Values estimated by a neural network

[ML-r2SCAN+rVV10] V3Ta2Si (P6_3/mmc, no. 194), (11-20) slab: work function φ = 3.83 eV
[ML-r²SCAN] Ni2Zn5Mn4 (P2/m, no. 10): Drude plasma energy ħΩ_p = 3.21 eV
[ML-r²SCAN] amorphous Fe80Bi8N12 (remark: a learned potential made the glass): mass per unit volume = 7.91 g/cm3
[ML-r²SCAN] Zn2MgNb (P4mm, no. 99): estimated electronic band gap = 0.00 eV
[an ML model of a learned potential] Te-Y-Al-Mg-O-N glass (cation ratio Te:Y:Al:Mg = 64:20:9:7, N/(N+O) = 0.31): density (d) = 4.78 g/cm3
[ML-r²SCAN] CuGd4LiO8 (Cmmm, no. 65): modulus of rigidity = 65 GPa
[ML-HSE06] SiMgAlYOx glass (Si:Mg:Al:Y = 42:34:21:3) (remark: a learned potential made the glass): estimated electronic band gap taking tail states into account = 5.41 eV
[ML-r²SCAN] BaB3C2N (C2, no. 5), neutral N vacancy (V_N), in the nitrogen-rich limit: defect formation enthalpy ΔHf = 5.77 eV
[ML-r2SCAN+rVV10] Cr (110)–BaF2 (111) (fluorite type) interface (remark: this method failed a lab check): work of separation W_sep = 0.71 J/m2
[ML-r²SCAN] AlTlOF6 (Pca2_1, no. 29): mh = 15.4 m₀
[ML-HSE06] Ge7H5F3O6 (P-1, no. 2): estimated electronic band gap = 4.44 eV
[ML-r²SCAN] Hf5C4O (Immm, no. 71), neutral O vacancy (V_O), in the oxygen-rich limit: defect formation enthalpy ΔHf = 5.47 eV